Machine-learning estimates, not calculations

Within ML-r2SCAN+rVV10, the hexagonal PbI2(0001)/cubic Ge(110) interface is found to have an interfacial work of separation of 0.26 J/m^2.

Within ML-r2SCAN+rVV10, the cubic TiTc(111)/orthorhombic Pd2B(101) interface is found to have an interfacial work of separation of 4.44 J/m^2.